Surrogate-model predictions

Calculations on K(111) grown on AuSn(0001) with surrogate r²SCAN+rVV10 yield an ideal work of separation (W$_{sep}$) of 1.4 J/m².

With surrogate r²SCAN+rVV10, we obtain for Hf$_{5}$Te$_{4}$(110) grown on TbMg(100) an ideal work of separation (W$_{sep}$) of 1.9 J/m².

With surrogate r²SCAN+rVV10, we obtain for a Zr(0001)/Li-terminated γ-LiAlO2-type LiAlO$_{2}$(101) stack (remark: this method failed a lab check: a work of adhesion's change between two substrates) a separation work of 1.2 J/m².

Calculations on NiAl(110) on YAlO3(001) (orthorhombic perovskite structure) with surrogate r²SCAN+rVV10 (remark: this method failed a lab check: a work of adhesion's change between two substrates) yield a separation work of 1.7 J/m².

With surrogate r²SCAN+rVV10, we obtain for Fddd TiSi2(001) on Im-3m Ta(100) an ideal work of separation (W$_{sep}$) of 4.2 J/m².

With surrogate r²SCAN+rVV10, we obtain for Fm-3m CoSi2(111) on P-3m1 SiTe2(0001) an ideal work of separation (W$_{sep}$) of 1.2 J/m².

Calculations on LiZn(100) grown on FeSi(100) with surrogate r²SCAN+rVV10 (remark: this method failed a lab check: work of separation) yield an ideal work of separation (W$_{sep}$) of 2.9 J/m².

With surrogate r²SCAN+rVV10, we obtain for NbP(001) grown on monoclinic HfO$_{2}$(11-1) (remark: this method failed a lab check: work of separation) an ideal work of separation (W$_{sep}$) of 2.3 J/m².

With surrogate r²SCAN+rVV10, we obtain for Zr$_{3}$Si(100) grown on TbMg(100) an ideal work of separation (W$_{sep}$) of 2.7 J/m².

With surrogate r²SCAN+rVV10, we obtain for InS(010) grown on CaMg$_{2}$Sb$_{2}$(0001) an ideal work of separation (W$_{sep}$) of 0.9 J/m².

Calculations on AuSn$_{4}$(010) grown on BiF$_{3}$(010) with surrogate r²SCAN+rVV10 (remark: this method failed a lab check: work of separation) yield an ideal work of separation (W$_{sep}$) of 0.3 J/m².

Calculations on PtSn(10-10) grown on Rh(100) with surrogate r²SCAN+rVV10 yield an ideal work of separation (W$_{sep}$) of 3.2 J/m².

Calculations on CrO$_{2}$(100) grown on NaBr(100) with surrogate r²SCAN+rVV10 (remark: this method failed a lab check: work of separation) yield an ideal work of separation (W$_{sep}$) of 0.4 J/m².

Calculations on NbIr$_{3}$(100) grown on GaSe(0001) [P6$_{3}$/mmc] with surrogate r²SCAN+rVV10 (remark: this method failed a lab check: work of separation) yield an ideal work of separation (W$_{sep}$) of 1.3 J/m².

Calculations on Pnma Ni3B(011) on P4/mmm Ca3BN3(110) with surrogate r²SCAN+rVV10 (remark: this method failed a lab check: work of separation) yield an ideal work of separation (W$_{sep}$) of 2.5 J/m².

Calculations on P21/c MoO2(010) on P4/mmm MnPt(101) with surrogate r²SCAN+rVV10 yield an ideal work of separation (W$_{sep}$) of 1.9 J/m².